## S₃Sc₂ in #12
ML-r2SCAN and r2SCAN+rVV10 results
optical dielectric constant: 7.0

## β-(AlₓGa₁₋ₓ)₂O₃ (x = 0.75)/β-(InₓGa₁₋ₓ)₂O₃ (x = 0.125) heterojunction, coherently strained to (001)-oriented β-Al₁.₂₅In₀.₅Ga₀.₂₅O₃
an ML model of a dielectric-dependent hybrid + SOC results
remark: this method failed a lab check
CBO (β-In₀.₂₅Ga₁.₇₅O₃ relative to β-Al₁.₅Ga₀.₅O₃): -1.4 eV

## F₂NPSr₄ in #227, C substituting for N
ML-DFT-HSE06 results
remark: further charges may be stable
(-/0) charge transition level above the VBM: 1.7 eV

## GeB6Mo2Se10 in Cmm2
ML-DFT-r2SCAN results
heat of formation: -0.3 eV/atom